Learned estimates of DFT results for real and hypothetical materials.

Calculations on K3PuO4(OH)2·H2O (#14) with ML-r²SCAN yield a hole effective mass mp* of 19.2 mₑ.
Calculations on Ru2SeS3 (#47) with ML-HSE yield an ε_inf of 12.6.
With ML-HSE, we obtain for a (310) slab of Na3Al3Sb4 (#220) (from the bulk band edges) an ionization potential of 4.32 eV.
Calculations on MgIr2Si (#225) with ML-r²SCAN (remark: without LO-TO splitting) yield a highest phonon wavenumber at q = 0 (without LO–TO splitting) of 336 cm-1.
With ML-r²SCAN, we obtain for Y10PdAl3 (#194) an enthalpy of formation of -0.34 eV atom⁻¹.
With ML-r2SCAN with HSE06 band edges, we obtain for the interface between YIn3 and 3C-SiC(100) (remark: this method failed a lab check) an Ec − EF at the interface of 0.39 eV.
Calculations on amorphous (Sn0.71Hf0.16Ge0.13)O2 with ML-r2SCAN with HSE06's shift (remark: a learned potential made the glass; this method failed a lab check) yield a predicted Tauc optical gap of 2.78 eV.
Calculations on a neutral hafnium vacancy (Vac_{Hf}) in HfV6Sn4 (#166) (Hf-rich) with ML-r²SCAN yield a defect formation enthalpy ΔHf of 2.47 eV.